1. CaTe2O5 (Pbcn), N substituting for O, growth conditions most conducive to defect formation: ML-r²SCAN with HSE06 band edges (remark: further charges may be stable) defect formation energy E^f for a mid-gap Fermi level 2.82 eV
2. BaTi6O13 (P-1), Pd on Ti's site: an ML model of the study of a defect (r²SCAN, against HSE06's band edges) (remark: further charges may be stable) mid-gap defect formation energy in the most favourable chemical-potential limit 0.87 eV
3. InRhS3 (I41/amd), P on S's site: an ML model of the study of a defect (r²SCAN+rVV10, against HSE06's band edges) (remark: further charges may be stable) mid-gap defect formation energy in the most favourable chemical-potential limit 1.37 eV
4. YBiAlRhO6 (P-1), H interstitial: an ML model of the study of a defect (r²SCAN, against HSE06's band edges) (remark: further charges may be stable) mid-gap defect formation energy in the most favourable chemical-potential limit 1.48 eV
5. Ba3SrAl4Ga4S16 (P6322), Ga on Al's site, in the growth that favours it most: ML-r²SCAN with HSE06 band edges (remark: further charges may be stable) defect formation energy E^f for a mid-gap Fermi level 0.05 eV
6. Mg6MnS8 (Fm-3m), S vacancy, growth conditions most conducive to defect formation: ML-r²SCAN+rVV10 with HSE06 band edges (remark: further charges may be stable) defect formation energy E^f for a mid-gap Fermi level 1.13 eV
7. CaSnTe2 (P4/nmm), H interstitial: an ML model of the study of a defect (r²SCAN, against HSE06's band edges) (remark: further charges may be stable) mid-gap defect formation energy in the most favourable chemical-potential limit 1.74 eV
8. K3Ag3As2 (R-3m), Ni interstitial, growth conditions most conducive to defect formation: ML-r²SCAN+rVV10 with HSE06 band edges (remark: further charges may be stable) defect formation energy E^f for a mid-gap Fermi level 1.65 eV
9. ordered CuIn0.5Ga0.5TeSe (C2), H substituting for Te, growth conditions most conducive to defect formation: ML-r²SCAN+rVV10 with HSE06 band edges (remark: further charges may be stable) defect formation energy E^f for a mid-gap Fermi level 1.86 eV
10. Li3TaV7Ga7O32 (Cc), interstitial V, in the growth that favours it most: ML-r²SCAN with HSE06 band edges (remark: further charges may be stable) defect formation energy E^f for a mid-gap Fermi level 0.74 eV
11. BP (boron phosphide) (R3m), Ni interstitial: an ML model of the study of a defect (r²SCAN, against HSE06's band edges) (remark: further charges may be stable) mid-gap defect formation energy in the most favourable chemical-potential limit 3.28 eV
12. Bi2Te2Se (R-3m), interstitial Te, growth conditions most conducive to defect formation: ML-r²SCAN+rVV10 with HSE06 band edges (remark: further charges may be stable) defect formation energy E^f for a mid-gap Fermi level 1.89 eV
13. SiSe2 (silicon diselenide) (R-3), Cl substituting for Se: an ML model of the study of a defect (r²SCAN, against HSE06's band edges) (remark: further charges may be stable) mid-gap defect formation energy in the most favourable chemical-potential limit 1.31 eV
14. Y3Zn2Ga4AgSe10 (P4bm), Ag on Zn's site, in the growth that favours it most: ML-r²SCAN+rVV10 with HSE06 band edges (remark: further charges may be stable) defect formation energy E^f for a mid-gap Fermi level -0.09 eV
15. InGe3N5 (Pca2_1), N vacancy, growth conditions most conducive to defect formation: ML-r²SCAN with HSE06 band edges (remark: further charges may be stable) defect formation energy E^f for a mid-gap Fermi level 1.02 eV
16. YScO3 (P63cm), Zr on Y's site, in the growth that favours it most: ML-r²SCAN with HSE06 band edges (remark: further charges may be stable) defect formation energy E^f for a mid-gap Fermi level -1.49 eV